Sc2Hf3Si4 (P21/c), (001) surface by ML-RPBE => adsorption energy of atomic oxygen at the GGA-RPBE level -2.86 eV
Sc$_{4}$Al$_{2}$O$_{9}$(3$\bar{1}$0) surface (P$\bar{1}$, #2) by an ML model of the study of adsorption in HSE06+D4 (starting from r²SCAN's structures) => E$_{ads}$ of CO (HSE06+D4) -0.71 eV